Estimated by a model fitted to DFT

At the ML-estimated r²SCAN+rVV10 level, Pm-3m BaSnO3(100) on P-62m SrAs(10-10) shows a work of separation of 2.02 J/m². At the ML-estimated r²SCAN+rVV10 level, the tetragonal WB(001)/CaFe2O4-type SrIn2O4(101) interface (remark: this method failed a lab check: work of separation) shows a work of separation of 1.66 J/m².